Approximate values from a learned model (not simulated directly)

## C2/m TaAs2(20-1)/P63/mmc BN(0001)
ML-r²SCAN+rVV10 results
shortest interfacial contact distance: 3.4 Å

## AgIn2V4 (space group P-42m, tetragonal)
ML-r²SCAN+rVV10 results
reflectivity (550 nm): 53 %

## Zr2PtP2 (space group P63/mmc, hexagonal)
ML-r2SCAN results
ε_2 at 5 eV excluding the intraband (Drude) term: 10

## Ba2Bi2Se5 (space group Ima2, orthorhombic)
ML-r²SCAN+rVV10 results
lattice vibrational free energy at 298 K: -68 meV atom⁻¹

## YMg2Ti3O8 (space group R-3m)
ML-r²SCAN shifted to the HSE06 gap results
589 nm absorption coefficient due to k-conserving transitions: 0 per μm

## Sr4As2S (space group I-42d, tetragonal)
ML-r²SCAN+rVV10 and r²SCAN results
electron Fröhlich parameter α_e: 1.6

## Re5GeSb3 (space group P63/mcm, hexagonal)
ML-r2SCAN results
zero-point energy: 28 meV atom⁻¹

## La6Cr3Al (space group P21/m, monoclinic)
ML-r2SCAN results
cohesive energy including spin-orbit coupling: 3.7 eV/atom